Estimates, from a fitted model

For each compound: ML-estimated melting point [K]; ML-estimated volume per atom [Å³]
ScPd2 is 1734 16.46
gallium monoxide is 1619 14.67
rhombohedral ZrCdO3 (R-3) is 2081 13.07
Sr2PdO4 is 1715 14.03
NaTiAsO is 1414 17.22
K8CeO6 is 1195 20.2
scandium iodide is 1009 38.3
K2Zr(AsS3)2 is 964 25.3
Er26Al9Ru8 is 1311 23.4
BaTiSiO5 is 1700 13.19
sodium hydrogen selenide is 596 20.2
BaInGaTe4 is 1176 35.8
Mn2Cd3Ge2N6 is 1401 13.36
V4CrCu3 is 1383 12.93
Pd(SeO4)2 is 667 13.95
H3OP is 250 11.03